Surrogate-model predictions

ML-r²SCAN+rVV10 predicts that monoclinic NbTe₂(20-1) deposited on rhombohedral Sr₃P₂O₈(0001) (remark: this method failed a lab check: work of separation) has an interface separation energy of 0.34 J/m2.

ML-r²SCAN+rVV10 predicts that CsCl-type HoHg(110) deposited on rhombohedral Ba₃W₂O₉(01-12) (remark: this method failed a lab check: work of separation) has an interface separation energy of 1.45 J/m2.

ML-r²SCAN+rVV10 predicts that rock-salt InTe(100) deposited on cubic HfN(100) has an interface separation energy of 1.69 J/m2.

ML-r²SCAN+rVV10 predicts that P4/mmm NbIr(101) on C2/c Nb2O5(100) (remark: this method failed a lab check: work of separation) has an interface separation energy of 2.51 J/m2.

ML-r²SCAN+rVV10 predicts that tetragonal PdHg(111) deposited on trigonal HfS₂(0001) (remark: this method failed a lab check: work of separation) has an interface separation energy of 0.83 J/m2.

ML-r²SCAN+rVV10 predicts that tetragonal Ti₅Se₄(110) deposited on trigonal SrMg₂As₂(10-11) (remark: this method failed a lab check: work of separation) has an interface separation energy of 0.69 J/m2.

ML-r²SCAN+rVV10 gives rock-salt NaI(100) deposited on wolframite InNbO₄(010) an interface separation energy of 0.38 J/m2.

ML-r²SCAN+rVV10 gives the MgWO₄(−111)–Sc(0001) interface (remark: this method failed a lab check: a work of adhesion's change between two substrates) a work of interfacial separation per unit area of 3.11 J/m2.

ML-r²SCAN+rVV10 gives hexagonal Nb₂GaC(0001) deposited on orthorhombic NiSi(111) an interface separation energy of 4.61 J/m2.

ML-r²SCAN+rVV10 gives Pnma NiGe(001) on I-42d SiO2(110) (remark: this method failed a lab check: work of separation) an interface separation energy of 1.26 J/m2.

ML-r²SCAN+rVV10 gives tetragonal NbP(001) deposited on trigonal Sc₂C(0001) an interface separation energy of 2.92 J/m2.

ML-r²SCAN+rVV10 predicts that the RuB₂(210)–NiAl(110) interface (remark: this method has passed no lab check, and failed one on pairs that react) has a work of interfacial separation per unit area of 3.22 J/m2.

ML-r²SCAN+rVV10 gives P63/mmc Ho(10-11) on P63/mmc Tb(10-11) an interface separation energy of 2.4 J/m2.

ML-r²SCAN+rVV10 predicts that tetragonal Mo₂B(211) deposited on cubic KMgF₃(100) (remark: this method failed a lab check: work of separation) has an interface separation energy of 0.69 J/m2.

ML-r²SCAN+rVV10 predicts that orthorhombic Pd₃Te₂(010) deposited on cubic RuS₂(100) (remark: this method failed a lab check: work of separation) has an interface separation energy of 1.6 J/m2.

ML-r²SCAN+rVV10 gives cubic RhSi(100) deposited on tetragonal ScVO₄(110) (remark: this method failed a lab check: work of separation) an interface separation energy of 0.79 J/m2.

ML-r²SCAN+rVV10 predicts that Fm-3m ErSb(100) on Pm-3m Ni3Ge(111) has an interface separation energy of 2.11 J/m2.

ML-r²SCAN+rVV10 predicts that cubic PbTe(110) deposited on monoclinic TiS₃(10-1) has an interface separation energy of 0.4 J/m2.

ML-r²SCAN+rVV10 predicts that I4/mcm CuAl2(110) on Im-3m V(100) has an interface separation energy of 3.93 J/m2.

ML-r²SCAN+rVV10 gives β-Mo₂N(001) deposited on rhombohedral SrNiF₆(11-20) (remark: this method failed a lab check: work of separation) an interface separation energy of 3.47 J/m2.

ML-r²SCAN+rVV10 predicts that TiSi₂(010) (Cmcm) deposited on trigonal CaZn₂As₂(0001) (remark: this method failed a lab check: work of separation) has an interface separation energy of 2.05 J/m2.

ML-r²SCAN+rVV10 predicts that cubic V₃Si(100) deposited on cubic BP(100) (remark: this method failed a lab check: work of separation) has an interface separation energy of 4.75 J/m2.

ML-r²SCAN+rVV10 predicts that Cmcm CaAg(001) on Pnma Sb2Se3(100) (remark: this method failed a lab check: work of separation) has an interface separation energy of 1.41 J/m2.

ML-r²SCAN+rVV10 gives tetragonal MnAl(001) deposited on cubic FeS₂(100) (remark: this method failed a lab check: work of separation) an interface separation energy of 2.7 J/m2.